However they are worded, all statements below give machine-learned estimates of the named method's results, not calculations or measurements. Some random noise has been added.

ML-estimated hybrid DFT (HSE06) | the vacancy-centred Al2V cluster in α-Ge (remark: all defects neutral) | total binding energy | 0.8 eV
Going by ML-estimated DFT (r2SCAN), the work of separation after relaxation for the Rh (001)/CaF<sub>2</sub> (111) stack with 5.9 atoms/nm² of H between the layers (remark: not checked against measurements) should be 0.0 J/m^2.
The ML-estimated hybrid DFT (HSE06) value of the association energy (positive if bound) for neutral pair from neutral constituents for interstitial F next to interstitial Pt in diamond-cubic Ge (Fd-3m) is 0.9 eV.
Here the pairing energy for neutral defects (positive means attraction) for the Bi_Y–Auᵢ complex in cubic Y₂O₃ (No. 206) is given by ML-estimated hybrid DFT (HSE06) as 3.51 eV.
As for the complex formed by a Li substitutional and a Cl substitutional in diamond-cubic germanium, the Eb (neutral pair from neutral constituents, positive if bound) with ML-estimated hybrid DFT (HSE06) comes out at 2.3 eV.
Checked the ML-estimated DFT (r2SCAN) relaxed work of separation (impurity left on the energetically preferred surface) for Ca (001)/β-gallia-structured Ga<sub>2</sub>O<sub>3</sub> (100) with S at 10.2 atoms per nm² between film and substrate (remark: not checked against measurements) and got 0.7 J/m^2.
Property: relaxed work of separation (impurity left on the energetically preferred surface); system: an overlayer of TiN (001) on tetragonal zirconia-structured HfO<sub>2</sub> (101) with 13.4 atoms of F per square nanometre at the buried interface (remark: not checked against measurements); ML-estimated DFT (r2SCAN) value: 0.2 J/m^2.
Property: binding energy (positive if they attract) (between neutral defects); system: the Zn interstitial complexed with the N interstitial (Znᵢ–Nᵢ) in tetragonal SrTiO₃ (I4/mcm); ML-estimated hybrid DFT (HSE06) value: about 3.7 eV.
Note on hydrogen incorporated on the oxygen sublattice complexed with nickel incorporated on the titanium sublattice in rutile TiO2: pairing energy (neutral defects, energy released on pairing) with ML-estimated hybrid DFT (HSE06) is about 1.4 eV.
Within ML-estimated hybrid DFT (HSE06), the cumulative binding energy for a monovacancy with four Ga substituted in its first shell in Si (remark: all defects neutral) comes to 5.5 eV.
